Rough figures, taken from calculations and perturbed at random

When a defect pair of a N vacancy and Al at the B position (VN–AlB) in h-BN (#194) is calculated with approximate HSE06 hybrid DFT (remark: Al_B–v_N(-1) has rearranged away from the named sites), the binding energy (positive if they attract) (Al_B(0) + v_N(-1) → Al_B–v_N(-1)) is 3.14 eV.
When a defect pair of a Hf vacancy and F at the O position (VHf–FO) in ferroelectric orthorhombic HfO2 is calculated with approximate HSE06 hybrid DFT (remark: F_O–v_Hf(+1) can rearrange into a lower defect; the host may rearrange around F_O–v_Hf(+1); F_O–v_Hf can rearrange into a lower defect; v_Hf(0) can rearrange into a lower defect; the host may rearrange around v_Hf(0); v_Hf can rearrange into a lower defect), the binding energy (positive if they attract) (F_O(+1) + v_Hf(0) → F_O–v_Hf(+1)) is 0.55 eV.
When a defect pair of the O interstitial and the C interstitial (O_i–C_i) in diamond cubic Si is calculated with approximate HSE06 hybrid DFT, the binding energy (positive if they attract) (C_i(0) + O_i(0) → C_i–O_i(0)) is 1.33 eV.
We ran approximate HSE06 hybrid DFT on a defect pair of the H interstitial and the H interstitial (H_i–H_i) in sapphire (Al2O3) (remark: a lower state of H_i–H_i(+3) may be missing) and found that its binding energy (positive if they attract) (H_i(+1) + H_i(+1) + h⁺ → H_i–H_i(+3)) is 1.05 eV.
When Al on La's site next to Ge on La's site in hexagonal La2O3 (P-3m1) is calculated with approximate HSE06 hybrid DFT, the binding energy (positive if they attract) (Al_La(0) + Ge_La(-1) → Al_La–Ge_La(-1)) is 0.66 eV.
When La on Zr's site next to N on O's site in monoclinic ZrO2 (P21/c) is calculated with approximate HSE06 hybrid DFT, the binding energy (positive if they attract) (La_Zr(-1) + N_O(+2) → La_Zr–N_O(+1)) is 1.32 eV.
We ran approximate HSE06 hybrid DFT on a defect pair of Ca at the Ga position and As at the N position (CaGa–AsN) in wurtzite GaN (#186) (remark: As_N–Ca_Ga can rearrange into a lower defect) and found that its binding energy (positive if they attract) (As_N(+1) + Ca_Ga(+1) + h⁺ → As_N–Ca_Ga(+3)) is 1.8 eV.
We ran approximate HSE06 hybrid DFT on La on Zr's site next to N on O's site in ZrSiO4 (I41/amd) (remark: La_Zr–N_O(+5) may not be converged; the host may rearrange around La_Zr–N_O(+5); N_O(+5) can rearrange into a lower defect; N_O(+5) may not be converged; the host may rearrange around N_O(+5)) and found that its binding energy (positive if they attract) (La_Zr(0) + N_O(+5) → La_Zr–N_O(+5)) is 0.89 eV.
When a defect pair of Sn at the Ga position and Mg at the Ga position (SnGa–MgGa) in β-Ga2O3 is calculated with approximate HSE06 hybrid DFT, the binding energy (positive if they attract) (between neutral defects) is 4.11 eV.
When a defect pair of Ga at the Si position and Cl at the C position (GaSi–ClC) in 4H-SiC is calculated with approximate HSE06 hybrid DFT, the binding energy (positive if they attract) (Cl_C(+3) + Ga_Si(-1) → Cl_C–Ga_Si(+2)) is 2.21 eV.
When a defect pair of the H interstitial and F at the O position (H_i–F_O) in α-SnO is calculated with approximate HSE06 hybrid DFT, the binding energy (positive if they attract) (F_O(+1) + H_i(+1) + 2 e⁻ → F_O–H_i(0)) is 0.53 eV.
We ran approximate HSE06 hybrid DFT on a vacancy of Si next to interstitial H in β-Si3N4 (P63/m) (remark: v_Si can rearrange into a lower defect) and found that its binding energy (positive if they attract) (Fermi level at mid-gap) is 3.73 eV.
When a defect pair of F at the O position and F at the O position (FO–FO) in α-quartz SiO2 (#154) is calculated with approximate HSE06 hybrid DFT (remark: the host may rearrange around F_O(0)), the binding energy (positive if they attract) (between neutral defects) is 3.24 eV.
We ran approximate HSE06 hybrid DFT on a defect pair of Ta at the Hf position and C at the O position (TaHf–CO) in HfZrO4 (#7) (compositionally ordered alloy) and found that its binding energy (positive if they attract) (between neutral defects) is 2.22 eV.
We ran approximate HSE06 hybrid DFT on a defect pair of C at the P position and Be at the In position (CP–BeIn) in zinc blende InP (#216) (remark: Be_In–C_P(+3) has rearranged away from the named sites) and found that its binding energy (positive if they attract) (Be_In(-1) + C_P(-1) + 5 h⁺ → Be_In–C_P(+3)) is 0.88 eV.
We ran approximate HSE06 hybrid DFT on a defect pair of Zn at the Ga position and Cd at the Ga position (ZnGa–CdGa) in zinc blende GaP and found that its binding energy (positive if they attract) (Fermi level at mid-gap) is -0.43 eV.
We ran approximate HSE06 hybrid DFT on a defect pair of an Al vacancy and Ca at the La position (VAl–CaLa) in rhombohedral LaAlO3 (#167) (remark: the host may rearrange around Ca_La–v_Al(0)) and found that its binding energy (positive if they attract) (between neutral defects) is 1.77 eV.
When a defect pair of Hf at the Y position and Al at the Y position (HfY–AlY) in cubic Y2O3 (#206) is calculated with approximate HSE06 hybrid DFT, the binding energy (positive if they attract) (Al_Y(-1) + Hf_Y(0) → Al_Y–Hf_Y(-1)) is 0.51 eV.
When a defect pair of Cu at the Ga position and Be at the Ga position (CuGa–BeGa) in zinc blende GaAs (#216) is calculated with approximate HSE06 hybrid DFT, the binding energy (positive if they attract) (Be_Ga(-1) + Cu_Ga(-1) → Be_Ga–Cu_Ga(-2)) is 0.16 eV.
When a defect pair of the H interstitial and Ga at the Ti position (H_i–Ga_Ti) in rutile (TiO2) is calculated with approximate HSE06 hybrid DFT (remark: sensitive to the host's soft mode), the binding energy (positive if they attract) (between neutral defects) is 3 eV.
When a defect pair of an O vacancy and B at the Mg position (VO–BMg) in rock salt MgO is calculated with approximate HSE06 hybrid DFT (remark: B_Mg–v_O can rearrange into a lower defect), the binding energy (positive if they attract) (B_Mg(+1) + v_O(+1) → B_Mg–v_O(+2)) is 0.38 eV.
When N on S's site next to Nb on Mo's site in 2H-MoS2 (P63/mmc) is calculated with approximate HSE06 hybrid DFT, the binding energy (positive if they attract) (N_S(0) + Nb_Mo(-1) + h⁺ → N_S–Nb_Mo(0)) is 0.26 eV.
We ran approximate HSE06 hybrid DFT on a vacancy of Si next to interstitial O in zinc-blende SiGe (F-43m) (an ordered alloy) (remark: v_Si–O_i(0) can rearrange into a lower defect) and found that its binding energy (positive if they attract) (v_Si(0) + O_i(0) → v_Si–O_i(0)) is 1.13 eV.
We ran approximate HSE06 hybrid DFT on a defect pair of Zn at the Ga position and Si at the In position (ZnGa–SiIn) in CuAu-type InGaAs2 (compositionally ordered alloy) and found that its binding energy (positive if they attract) (between neutral defects) is 1.35 eV.
We ran approximate HSE06 hybrid DFT on a defect pair of Hf at the In position and a Ga antisite on the Zn site (HfIn–GaZn) in InGaZnO4 (#10) (compositionally ordered alloy) and found that its binding energy (positive if they attract) (Ga_Zn(+1) + Hf_In(+1) → Ga_Zn–Hf_In(+2)) is 0.23 eV.
When Mg on Zn's site next to N on O's site in wurtzite ZnO (P63mc) is calculated with approximate HSE06 hybrid DFT, the binding energy (positive if they attract) (Mg_Zn(0) + N_O(-1) → Mg_Zn–N_O(-1)) is -0.33 eV.
We ran approximate HSE06 hybrid DFT on a defect pair of the H interstitial and Al at the Ti position (H_i–Al_Ti) in tetragonal SrTiO3 (remark: sensitive to the host's soft mode; the perfect host can distort, which the reference lacks) and found that its binding energy (positive if they attract) (Al_Ti(0) + H_i(+1) → Al_Ti–H_i(+1)) is -0.2 eV.
When a defect pair of Mo at the In position and F at the O position (MoIn–FO) in bixbyite In2O3 is calculated with approximate HSE06 hybrid DFT, the binding energy (positive if they attract) (between neutral defects) is -0.27 eV.
We ran approximate HSE06 hybrid DFT on a defect pair of Te at the As position and O at the As position (TeAs–OAs) in zinc blende AlAs (#216) and found that its binding energy (positive if they attract) (O_As(+1) + Te_As(+1) → O_As–Te_As(+2)) is -0.47 eV.